Q: What does ML-r2SCAN meta-GGA give for La<sub>2</sub>Te<sub>2</sub>O<sub>7</sub> [C2/m, #12]?
A: The amorphous limit of the lattice thermal conductivity is 0.634 W/(m·K).

Q: What does ML-r2SCAN meta-GGA give for Ba<sub>4</sub>CeIO<sub>4</sub> [Immm, #71]?
A: The elastic stiffness C33 is 80 GPa.